Surrogate-model predictions

Formula & Space group & System & Theory & Result \\
\hline
wurtzite AlN & P63mc & P_N substitutional defect adjacent to Mn occupying one Al site & ML-estimated HSE06 & defect-pair binding energy for Mn_Al(+1) + P_N(0) → Mn_Al–P_N(+1) 1.07 eV \\
4H-SiC & - & first-neighbour pair formed by the P_Si substitutional defect and a vacancy left by a missing C atom & ML-HSE06 & binding energy for all-neutral constituents 2.41 eV \\
θ-Al2O3 & - & nearest-neighbour pair of the Si-on-Al substitution and substitutional Si on the Al site & ML-estimated HSE06 & binding energy for all-neutral constituents 1.06 eV \\
bulk hexagonal BN & - & Si replacing a B atom next to a Li_i interstitial & surrogate HSE06 & binding energy (positive if they attract) (Fermi level at mid-gap) 0.01 eV \\